# A fitted model's guesses for known or invented materials (not calculations)

[ML-r2SCAN] a-Nb87P13 (remark: a learned potential made the glass): formation energy = -0.15 eV/atom
[ML-r²SCAN+rVV10] glassy In2O3-WO3-SnO2 (29.9 mol% WO3 and 20.9 mol% SnO2, balance In2O3) (remark: a learned potential made the glass): formation energy = -1.91 eV/atom
[ML-r²SCAN+rVV10] glassy SiO2-Y2O3-TiO2 (26.7 mol% TiO2 and 16.3 mol% Y2O3, balance SiO2) (remark: a learned potential made the glass): formation energy = -3.30 eV/atom
[ML-r²SCAN+rVV10] amorphous Ge45Ca38Bi10Si7 oxide (remark: a learned potential made the glass): formation energy = -2.37 eV/atom
[ML-r²SCAN+rVV10] glassy Si0.57H0.19C0.16B0.08 (ρ = 1.953 g/cm³) (remark: a learned potential made the glass): formation energy = 0.26 eV/atom
[ML-r²SCAN+rVV10] glassy Si0.6La0.4OxNy (N/(N+O) = 0.45) (remark: a learned potential made the glass): formation energy = -2.45 eV/atom
[ML-r²SCAN+rVV10] glassy HfO2-Al2O3-SrO-BaO (22.7 mol% Al2O3, 19.6 mol% SrO and 8.6 mol% BaO, balance HfO2) (remark: a learned potential made the glass): formation energy = -3.48 eV/atom
[ML-r²SCAN+rVV10] glassy Ge0.75Ga0.25OxNy (N/(N+O) = 0.09) (remark: a learned potential made the glass): formation energy = -1.63 eV/atom
[ML-r²SCAN+rVV10] amorphous B87Fe13 at 1.775 g/cm³ (remark: a learned potential made the glass): formation energy = 0.27 eV/atom
[ML-r²SCAN+rVV10] amorphous Hf82Si11Zr7 oxynitride with 44% N (remark: a learned potential made the glass): formation energy = -2.73 eV/atom
[ML-r²SCAN+rVV10] glassy Bi34Sb46Si20 (remark: a learned potential made the glass): formation energy = 0.11 eV/atom
[ML-r²SCAN+rVV10] glassy Ge37S11Se20Te32 (remark: a learned potential made the glass): formation energy = -0.07 eV/atom
[ML-r²SCAN+rVV10] glassy Ga2O3-SiO2-ZnO (35.1 mol% Ga2O3 and 23 mol% ZnO, balance SiO2) (remark: a learned potential made the glass): formation energy = -2.26 eV/atom
[ML-r²SCAN+rVV10] glassy Ge8Sb13Si27Te52 (remark: a learned potential made the glass): formation energy = 0.04 eV/atom
[ML-r²SCAN+rVV10] amorphous Si31Ge44S25 (remark: a learned potential made the glass): formation energy = -0.06 eV/atom
[ML-r²SCAN+rVV10] glassy ZnO-La2O3 (33.3 mol% La2O3, balance ZnO) (remark: a learned potential made the glass): formation energy = -2.72 eV/atom
[ML-r²SCAN+rVV10] glassy Bi0.53Al0.47O1.5 (remark: a learned potential made the glass): formation energy = -2.20 eV/atom
[ML-r²SCAN+rVV10] amorphous B53Si30Lu17 oxide (remark: a learned potential made the glass): formation energy = -2.88 eV/atom
[ML-r²SCAN+rVV10] glassy ZnO-In2O3-Al2O3 (19.9 mol% In2O3 and 8.3 mol% Al2O3, balance ZnO) (remark: a learned potential made the glass): formation energy = -1.86 eV/atom
[ML-r2SCAN] a-Cr10Fe71Hf19 (remark: a learned potential made the glass): formation energy = 0.12 eV/atom
[ML-r²SCAN+rVV10] amorphous Ni71Si29 oxynitride with 16% N (remark: a learned potential made the glass): formation energy = -1.81 eV/atom
[ML-r²SCAN+rVV10] glassy HfO2-La2O3-Sc2O3 (18.5 mol% La2O3 and 8.9 mol% Sc2O3, balance HfO2) (remark: a learned potential made the glass): formation energy = -3.77 eV/atom
[ML-r²SCAN+rVV10] glassy B0.59N0.3H0.11 (ρ = 1.698 g/cm³) (remark: a learned potential made the glass): formation energy = -0.49 eV/atom
[ML-r²SCAN+rVV10] amorphous Ca45Ni44Mg11 oxide (remark: a learned potential made the glass): formation energy = -2.27 eV/atom
[ML-r²SCAN+rVV10] glassy Ta2O5-Al2O3-SiO2 (33.3 mol% Ta2O5 and 29.3 mol% Al2O3, balance SiO2) (remark: a learned potential made the glass): formation energy = -3.04 eV/atom
[ML-r²SCAN+rVV10] glassy ZnO-ZrO2 (28 mol% ZrO2, balance ZnO) (remark: a learned potential made the glass): formation energy = -2.30 eV/atom
[ML-r²SCAN+rVV10] glassy Si0.52Zr0.45Ba0.03OxNy (N/(N+O) = 0.11) (remark: a learned potential made the glass): formation energy = -3.03 eV/atom
[ML-r²SCAN+rVV10] glassy Nb55Se45 (remark: a learned potential made the glass): formation energy = -0.60 eV/atom
[ML-r2SCAN] a-B5C6Co86P3 (remark: a learned potential made the glass): formation energy = 0.13 eV/atom
[ML-r²SCAN+rVV10] glassy Hf0.96La0.04O1.98 (remark: a learned potential made the glass): formation energy = -3.74 eV/atom
[ML-r²SCAN+rVV10] glassy Te86Zn14 (remark: a learned potential made the glass): formation energy = 0.00 eV/atom
[ML-r²SCAN+rVV10] glassy La2O3-CaO-Nb2O5-SiO2 (35.8 mol% La2O3, 13.1 mol% SiO2 and 10.2 mol% Nb2O5, balance CaO) (remark: a learned potential made the glass): formation energy = -3.43 eV/atom